Surrogate-model predictions

bulk 2H-MoS2, B on Mo's site next to a vacancy of S by surrogate HSE06 -> pair binding energy (B_Mo(-2) + v_S(-1) → B_Mo–v_S(-3)) 0.32 eV
cubic Y2O3 (space group Ia-3), Nb on Y's site next to Zn on Y's site by surrogate HSE06 -> binding energy for E_F pinned at mid-gap 0.95 eV
monoclinic HfO2, Al substituting for Hf directly beside the Fe_i defect by ML-HSE06 -> binding energy (attraction positive) for Al_Hf(-1) + Fe_i(0) → Al_Hf–Fe_i(-1) 0.66 eV
zinc-blende BAs, N on As's site next to Si on As's site by ML-HSE06 -> binding energy at E_F = mid-gap 0.12 eV